# Surrogate-model predictions for known or invented materials

1. Hf5VC6 [C2/m], Hf and V on each other's sites, charge: 0: ML-r²SCAN defect formation energy E_form of a closely spaced antisite pair -0.1 eV